Surrogate-model predictions

CdSb-type ZnAs(010)/rhombohedral GeSb2Te4(0001) interface by ML-r2SCAN+rVV10 => separation work 0.3 J m-2
A15 Cr3Si(110)/cubic KHgF3(110) interface by ML-r2SCAN+rVV10 (remark: this method failed a lab check: work of separation) => separation work 3.7 J m-2
hexagonal Zr5Al3C(10-11)/cubic Ir(100) interface by ML-r2SCAN+rVV10 => separation work 5.6 J m-2
hexagonal Ti2AlC(0001)/hexagonal LaBr3(11-20) interface by ML-r2SCAN+rVV10 (remark: this method failed a lab check: work of separation) => separation work 1.2 J m-2
trigonal SiO2(10-11)/cubic Mg2Sn(110) interface by ML-r2SCAN+rVV10 => separation work 2.3 J m-2
MAX-phase Ti2GaN(10-11)/hexagonal MgB2(10-11) interface by ML-r2SCAN+rVV10 => separation work 2.9 J m-2
film of Al(111) on NbSi2(11−21) (C40 structure) by ML-r2SCAN+rVV10 (remark: this method has passed no lab check, and failed one on pairs that react) => ideal work of separation (W_sep) 2.7 J m-2
fcc Al(100)/trigonal La2O2S(01-11) interface by ML-r2SCAN+rVV10 (remark: this method failed a lab check: work of separation) => separation work 0.9 J m-2
rhombohedral Sb(01-15)/fcc Al(111) interface by ML-r2SCAN+rVV10 => separation work 0.8 J m-2
tetragonal Ta2Si(211)/orthorhombic Ge2ON2(100) interface by ML-r2SCAN+rVV10 (remark: this method failed a lab check: work of separation) => separation work 3.3 J m-2
cubic GaAs(110)/orthorhombic Pb2OClF(010) interface by ML-r2SCAN+rVV10 => separation work 0.6 J m-2
cubic CoSi(100)/bcc Li(100) interface by ML-r2SCAN+rVV10 => separation work 2.1 J m-2
P41212 MgAs4(100) on Pca21 CoAsS(010) by ML-r2SCAN+rVV10 => separation work 0.4 J m-2
cubic CoSi2(111)/orthorhombic Pd2B(010) interface by ML-r2SCAN+rVV10 => separation work 2.6 J m-2
cubic YMg(111)/hexagonal K3P(0001) interface by ML-r2SCAN+rVV10 (remark: this method failed a lab check: work of separation) => separation work 1.2 J m-2
delafossite PtCoO2(01-12)/orthorhombic Pd3Te2(110) interface by ML-r2SCAN+rVV10 => separation work 1.5 J m-2
cubic HoTe(100)/kesterite Cu2ZnGeTe4(001) interface by ML-r2SCAN+rVV10 (remark: this method failed a lab check: work of separation) => separation work 1.2 J m-2
orthorhombic Ta3I7(001)/orthorhombic Si2CN4(100) interface by ML-r2SCAN+rVV10 => separation work 0.3 J m-2
rutile RuO2(101)/β′-NbRu(110) interface by ML-r2SCAN+rVV10 => separation work 4.6 J m-2
P63/mmc AlTi4N3(0001) on P63/m Si3N4(10-10) by ML-r2SCAN+rVV10 (remark: this method failed a lab check: work of separation) => separation work 4.1 J m-2
orthorhombic Fe3C(010)/hexagonal Hf2S(0001) interface by ML-r2SCAN+rVV10 => separation work 3.9 J m-2
film of La(111) on PbWO4(101) (scheelite structure) by ML-r2SCAN+rVV10 (remark: this method failed a lab check: a work of adhesion's change between two substrates) => ideal work of separation (W_sep) 1.6 J m-2
fcc Al(111)/hexagonal NdGa2(0001) interface by ML-r2SCAN+rVV10 => separation work 2.3 J m-2
Pm-3m LiTl(110) on F-43m BN(110) by ML-r2SCAN+rVV10 (remark: this method failed a lab check: work of separation) => separation work 0.9 J m-2
Pm-3m TmIn3(100) on Fd-3m NdPt2(110) by ML-r2SCAN+rVV10 => separation work 2.9 J m-2
Fm-3m Au(100) on Fm-3m NaH(100) by ML-r2SCAN+rVV10 (remark: this method failed a lab check: work of separation) => separation work 1.2 J m-2
P4/mmm TiAl(110) on I-42d ZnSnAs2(110) by ML-r2SCAN+rVV10 (remark: this method failed a lab check: work of separation) => separation work 2 J m-2
hexagonal WC(10-10)/orthorhombic Ti3B4(001) interface by ML-r2SCAN+rVV10 => separation work 4.6 J m-2
cubic Si(100)/monoclinic La2Si2O7(011) interface by ML-r2SCAN+rVV10 => separation work 1.1 J m-2
cubic CaO(100)/cubic Tl2PtCl6(110) interface by ML-r2SCAN+rVV10 => separation work 0.4 J m-2
tetragonal TiSb2(101)/perovskite LaRhO3(100) interface by ML-r2SCAN+rVV10 (remark: this method failed a lab check: work of separation) => separation work 2.4 J m-2
tetragonal Fe2B(211)/tetragonal PbTiO3(100) interface by ML-r2SCAN+rVV10 (remark: this method failed a lab check: work of separation) => separation work 1.7 J m-2